compound  symmetry  method  Fermi-level spin polarization magnitude [%]
Ta3Co4Si4  R3  ML-r²SCAN  31.8